Machine-learning estimates, not calculations

Task: estimate the ML-predicted HSE06 result for one Ba atom in place of a host Zr atom next to substitutional Nb on the Zr site in monoclinic ZrO2.
Answer: binding energy (positive if they attract) (Ba_Zr(-2) + Nb_Zr(-1) → Ba_Zr–Nb_Zr(-3)) -0.23 eV

Task: estimate the surrogate HSE06 result for a nitrogen atom at an interstitial site beside a zinc atom occupying a gallium site in crystalline InGaZnO4, with Ga and Zn ordered in rows.
Answer: energy released by the reaction Zn_Ga(-1) + N_i(+1) → Zn_Ga–N_i(0) 0.77 eV